{"formula": "ordered Bi₂Te₂.₅Se₀.₅", "sg": "R-3m, No. 166", "xc": "ML-r²SCAN+rVV10", "predicted bandgap energy [eV]": 0.61}
{"formula": "V₃Sn₂Ag₁₅S₂₀", "sg": "P-42m, No. 111", "xc": "ML-r²SCAN", "predicted bandgap energy [eV]": 0.39}